Surrogate-model predictions

Compound & Space group & Case & Theory & Result \\
\hline
NiSi2 & Fm-3m & Ag_Si-V_Si pair, fluorite-type & estimated r2SCAN & energy barrier for diffusion (excluding formation) 1.82 eV \\
bulk 2H-WSe2 & - & one Re atom in place of a host W atom directly beside the Be interstitial & ML-HSE06 & binding energy for all-neutral constituents 0.46 eV \\
diamond-cubic Ge & Fd-3m & Bi_Ge-Cl_i complex & ML-HSE06 & pair binding energy (Bi_Ge(+1) + Cl_i(0) + e⁻ → Bi_Ge–Cl_i(0)) 0.41 eV \\
zinc-blende SiGe & - & Se replacing a Ge atom paired with a Fe_i interstitial, an ordered alloy & ML-predicted HSE06 & binding energy of the complex formed via Se_Ge(0) + Fe_i(0) → Se_Ge–Fe_i(0) 0.48 eV \\